Machine-learning estimates, not calculations

## P6/mmm YSi2(10-11) on F-43m SiGe(110)
ML-r²SCAN+rVV10 results
remark: this method failed a lab check: work of separation
work of separation: 1.79 J/m²

## tetragonal Cu2CdGeSe4(001)/trigonal BaMg2Sb2(0001) junction
ML-r²SCAN+rVV10 results
work of separation: 0.72 J/m²

## monoclinic ZnSiO3(110)/SiO2(110) [I-42d] junction
ML-r²SCAN+rVV10 results
work of separation: 1.7 J/m²

## tetragonal CuInSe2(101)/tetragonal CdGeAs2(101) junction
ML-r²SCAN+rVV10 results
work of separation: 0.5 J/m²

## cubic LaNi2(100)/rhombohedral Pd20Te7(11-20) junction
ML-r²SCAN+rVV10 results
work of separation: 2.82 J/m²

## cubic Al(110)/cubic Li(110) junction
ML-r²SCAN+rVV10 results
work of separation: 1.64 J/m²

## Im-3m Fe(110) on Ibam Ti6Ge5(110)
ML-r²SCAN+rVV10 results
work of separation: 4.4 J/m²

## Pca21 HfO2(210) on C2/c SnNb2O6(100)
ML-r²SCAN+rVV10 results
work of separation: 1 J/m²

## cubic Fe(110)/orthorhombic Fe3Al2Si4(021) junction
ML-r²SCAN+rVV10 results
work of separation: 4.35 J/m²

## hexagonal LiPd(10-11)/hexagonal Pd2Si(11-21) junction
ML-r²SCAN+rVV10 results
work of separation: 2.86 J/m²

## cubic HfIr3(111)/rhombohedral Sr3V2O8(0001) junction
ML-r²SCAN+rVV10 results
remark: this method failed a lab check: work of separation
work of separation: 1.37 J/m²

## cubic Al(111)/tetragonal NdOBr(001) junction
ML-r²SCAN+rVV10 results
remark: this method failed a lab check: work of separation
work of separation: 0.25 J/m²

## cubic PtIn2(111)/hexagonal SrAg5(0001) junction
ML-r²SCAN+rVV10 results
work of separation: 1.6 J/m²

## orthorhombic Mo2C(101)/hexagonal Lu(0001) junction
ML-r²SCAN+rVV10 results
work of separation: 4.27 J/m²

## cubic Bi2Ru2O7(100)/monoclinic NbTe2(10-1) junction
ML-r²SCAN+rVV10 results
work of separation: 0.57 J/m²

## tetragonal Ca4P2O(001)/rhombohedral Bi2Te3(0001) junction
ML-r²SCAN+rVV10 results
work of separation: 0.45 J/m²

## orthorhombic Mo2C(010)/tetragonal W5Si3(101) junction
ML-r²SCAN+rVV10 results
work of separation: 5.37 J/m²

## rhombohedral Y2C(0001)/tetragonal PbF4(001) junction
ML-r²SCAN+rVV10 results
remark: this method failed a lab check: work of separation
work of separation: 9.39 J/m²

## P4/mmm NbIr(101) on F-43m CdTe(100)
ML-r²SCAN+rVV10 results
remark: this method failed a lab check: work of separation
work of separation: 1.58 J/m²

## orthorhombic TiSi(001)/tetragonal CoPt(100) junction
ML-r²SCAN+rVV10 results
work of separation: 3.98 J/m²

## cubic Al(111)/cubic Bi4Si3O12(100) junction
ML-r²SCAN+rVV10 results
remark: this method failed a lab check: work of separation
work of separation: 1.54 J/m²

## Pd(111) on KBr(001) (rock salt structure)
ML-r²SCAN+rVV10 results
remark: this method failed a lab check: a work of adhesion's change between two substrates
work of separation: 0.59 J/m²

## hexagonal NbSe2(0001)/orthorhombic Ta5B6(111) junction
ML-r²SCAN+rVV10 results
work of separation: 1.67 J/m²

## hexagonal TiB2(0001)/rhombohedral RbDyS2(0001) junction
ML-r²SCAN+rVV10 results
remark: this method failed a lab check: work of separation
work of separation: 0.72 J/m²

## TiSi2(010) [Cmcm]/cubic K2S(110) junction
ML-r²SCAN+rVV10 results
remark: this method failed a lab check: work of separation
work of separation: 0.73 J/m²

## orthorhombic ZrGe2(001)/hexagonal MoP(10-11) junction
ML-r²SCAN+rVV10 results
work of separation: 2.91 J/m²

## cubic RuAl(100)/orthorhombic HfGe2(021) junction
ML-r²SCAN+rVV10 results
work of separation: 4.29 J/m²

## film of Sn(100) on baddeleyite-structured ZrO2(001)
ML-r²SCAN+rVV10 results
remark: this method failed a lab check: a work of adhesion's change between two substrates
work of separation: 0.62 J/m²

## I4/mmm KrF2(112) on R-3c TeO3(11-20)
ML-r²SCAN+rVV10 results
work of separation: 0.73 J/m²

## Fm-3m CoSi2(111) on I-42d ZnCN2(110)
ML-r²SCAN+rVV10 results
remark: this method failed a lab check: work of separation
work of separation: 0.79 J/m²

## cubic PrMg(110)/tetragonal CoSn2(100) junction
ML-r²SCAN+rVV10 results
work of separation: 2.06 J/m²

## film of Co(0001) on Zr-ended Zr2SnC(0001)
ML-r²SCAN+rVV10 results
remark: this method has passed no lab check, and failed one on pairs that react
work of separation: 4.59 J/m²